Predictions of a model fitted to DFT for materials that may not exist (not calculations)

| Formula | Symmetry | System | Method | Energy cost of swapping two nearby atoms [eV] |
|---|---|---|---|---|
| Au3TiTe4 | P-3m1 | Au–Te antisite pair, charge: 0 | ML-r²SCAN | 1.37 |
| Th₃Te₃Pt₄ | No. 220 | pair of Te_Pt and Pt_Te antisite defects, charge: 0 | ML-r²SCAN | 3.04 |